ML estimates:

Formula	Symmetry	Method	Result
Cu2SbBSe2S2	P1	ML-r2SCAN	polaron binding energy for holes 16.2 meV
CoMnS2	I-42d	ML-r2SCAN	highest longitudinal piezoelectric coefficient g 51 mV m/N
Zr2Pd3Al	P-3m1	ML-r2SCAN	mass density 8.44 g/cm³
La4RhAu2	I4mm	ML-r2SCAN	sound velocity v_T (shear mode) 1.24 km s⁻¹
N2S3Cl	C2/c	ML-r²SCAN + spin-orbit coupling	energy separation of the spin-split valence bands 0.00 meV
Ni2CrTi3P6O24	R3	ML-r²SCAN+U	longitudinal sound velocity 8.22 km s⁻¹
Ca8NiAl2	C2/m	ML-r2SCAN	maximum plasma energy ħω_p 2.23 eV
Pt13Sn3NiTaZr2	P4/mmm	ML-r2SCAN	elastic stiffness C33 278 GPa